Estimated by a model fitted to DFT

β-Mo₂N(101) on a tetragonal LaCuOS(101) substrate by ML-estimated r2SCAN+rVV10 (remark: this method failed a lab check: work of separation) → interface separation energy 2.28 J m⁻²